Neural-network predictions for real and hypothetical materials (not simulated directly)

Within ML-r2SCAN meta-GGA, Sr2YTi2In6Ni4 (space group Amm2) is found to have a density of 6.86 g/cm³.

Within ML-r2SCAN+rVV10, hydridosilsesquioxane (H2Si2O3) (space group R-3, #148) is found to have a hole mass (in the ab plane) of 7.7 m_e.

Within ML-r2SCAN+rVV10 shifted to the HSE06 gap, C12H13P3O6 (space group P2_1, #4) is found to have a direct absorption at 589 nm of 0.0 per μm.

Within ML-r2SCAN meta-GGA, Ti3NiSi2B (space group Fd-3m, #227) is found to have a size of the spin polarisation at Fermi level of 6.7 %.

Within ML-r2SCAN meta-GGA, Pd6Au3Pb (space group P1, #1) is found to have a net moment of 0.000 μB/atom.

TbMn2O5 (space group Pbam, #55) was studied in ML-r2SCAN+U, where its hydrostatic bulk modulus equals 171 GPa.

Within ML-HSE06 hybrid DFT, Rb5ScF8 (space group Cmce, #64) is found to have an estimated least direct gap of 7.98 eV.

CdZnP4 (space group P41) was studied in ML-LAK, where its estimated least direct gap equals 2.23 eV.